A fitted model's guesses for known or invented materials.

With ML-r2SCAN with HSE06 band edges, we obtain for a Co dopant on a Ca site (Co$_{\mathrm{Ca}}$) in Ca$_2$GeMg$_2$Si (space group P4mm) (remark: further charges may be stable) a transition level above valence band (+1/0) of 0.01 eV.
With ML-HSE06, we obtain for a Fe dopant on a Zn site (Fe$_{\mathrm{Zn}}$) in ordered ZnTe$_{0.25}$Se$_{0.75}$ (space group R3m) (remark: further charges may be stable) a transition level above valence band (+1/0) of 0.01 eV.
Calculations on a vacancy on the H sublattice (V$_{\mathrm{H}}$) in H$_6$Mn$_2$Na$_2$Ni (space group Pmm2) with ML-HSE06 (remark: further charges may be stable) yield a transition level above valence band (+1/0) of 0.54 eV.
Calculations on a vacancy on the S sublattice (V$_{\mathrm{S}}$) in Al$_3$RhS$_6$ (space group R3) with ML-r2SCAN with HSE06 band edges (remark: further charges may be stable) yield a transition level above valence band (+1/0) of 1.50 eV.
Calculations on a Sb dopant on a Sn site (Sb$_{\mathrm{Sn}}$) in BaO$_8$P$_2$Sn (space group C2/m) with ML-HSE06 (remark: further charges may be stable) yield a transition level above valence band (+1/0) of 3.72 eV.
With ML-r2SCAN with HSE06 band edges, we obtain for a vacancy on the N sublattice (V$_{\mathrm{N}}$) in Al$_3$Ga$_4$InN$_8$ (space group I422) (remark: further charges may be stable) a transition level above valence band (+1/0) of 3.04 eV.
Calculations on Sn on In's site in InP (space group F-43m) with ML-r2SCAN with HSE06 band edges (remark: further charges may be stable) yield a transition level above valence band (+1/0) of 1.39 eV.
With ML-r2SCAN with HSE06 band edges, we obtain for Nb on Hf's site in Hf3O3N2 (space group Cm) (remark: further charges may be stable) a transition level above valence band (+1/0) of 3.07 eV.
With ML-r2SCAN with HSE06 band edges, we obtain for a Ba dopant on a K site (Ba$_{\mathrm{K}}$) in K$_2$Nb$_4$O$_{11}$ (space group P$\bar{1}$) (remark: further charges may be stable) a transition level above valence band (+1/0) of 3.91 eV.
With ML-r2SCAN, we obtain for a S dopant on an O site (S$_{\mathrm{O}}$) in O$_2$Si (space group P3$_2$21) (remark: further charges may be stable) a transition level above valence band (+1/0) of 1.42 eV.
Calculations on a vanadium dopant on a Zn site in HgS$_3$Zn$_2$ (space group Fdd2) with ML-HSE06 (remark: further charges may be stable) yield a transition level above valence band (+1/0) of 1.77 eV.
Calculations on a N dopant on an O site (N$_{\mathrm{O}}$) in BrLaO (space group P4/nmm) with ML-HSE06 (remark: further charges may be stable) yield a transition level above valence band (+1/0) of 1.62 eV.
With ML-HSE06, we obtain for a F dopant on an O site (F$_{\mathrm{O}}$) in AsNbO$_5$ (space group P4/n) (remark: further charges may be stable) a transition level above valence band (+1/0) of 3.94 eV.
With ML-r2SCAN with HSE06 band edges, we obtain for a F dopant on an O site (F$_{\mathrm{O}}$) in CaIn$_2$O$_4$ (space group Fd$\bar{3}$m) (remark: further charges may be stable) a transition level above valence band (+1/0) of 3.52 eV.
Calculations on interstitial H in PdS (space group P42/m) with ML-r2SCAN with HSE06 band edges (remark: further charges may be stable) yield a transition level above valence band (+1/0) of 0.85 eV.
With ML-r2SCAN with HSE06 band edges, we obtain for a vacancy on the O sublattice (V$_{\mathrm{O}}$) in Nb$_4$O$_{18}$SiSr$_6$ (space group R$\bar{3}$m) (remark: further charges may be stable) a transition level above valence band (+1/0) of 4.09 eV.
Calculations on a Sb-on-Al antisite (Sb$_{\mathrm{Al}}$) in ordered In$_{0.5}$Al$_{0.5}$Sb (space group P$\bar{4}$m2) with ML-HSE06 (remark: further charges may be stable) yield a transition level above valence band (+1/0) of 0.74 eV.
With ML-HSE06, we obtain for a Mg interstitial (Mg$_{\mathrm{i}}$) in antifluorite Mg$_2$Si (remark: further charges may be stable) a transition level above valence band (+1/0) of 0.53 eV.
Calculations on N vacancy in Zn3CdSn4N8 (space group P1) with ML-DD-RSH-CAM (remark: further charges may be stable) yield a transition level above valence band (+1/0) of 1.21 eV.
Calculations on a Mg interstitial (Mg$_{\mathrm{i}}$) in MgTe (space group P6$_3$mc) with ML-DD-RSH-CAM (remark: further charges may be stable) yield a transition level above valence band (+1/0) of 3.01 eV.
Calculations on a S dopant on a P site (S$_{\mathrm{P}}$) in AlP$_3$Si (space group Pnma) with ML-r2SCAN with HSE06 band edges (remark: further charges may be stable) yield a transition level above valence band (+1/0) of 0.81 eV.
Calculations on a Sb dopant on a Ge site (Sb$_{\mathrm{Ge}}$) in Ge$_3$Ru$_2$ (space group Pbcn) with ML-r2SCAN with HSE06 band edges (remark: further charges may be stable) yield a transition level above valence band (+1/0) of 0.85 eV.
With ML-r2SCAN with HSE06 band edges, we obtain for an As dopant on a N site (As$_{\mathrm{N}}$) in Ba$_3$F$_3$N (space group P2$_1$/m) (remark: further charges may be stable) a transition level above valence band (+1/0) of 0.79 eV.
Calculations on a Si dopant on an In site (Si$_{\mathrm{In}}$) in In$_2$O$_5$Sr$_2$ (space group C2/m) with ML-DD-RSH-CAM (remark: further charges may be stable) yield a transition level above valence band (+1/0) of 4.24 eV.